Ti4C2SbP (P-6m2) by ML-DFT-r2SCAN -> bulk modulus 168 GPa
YPd (Cmcm) by ML-DFT-r2SCAN -> bulk modulus 91 GPa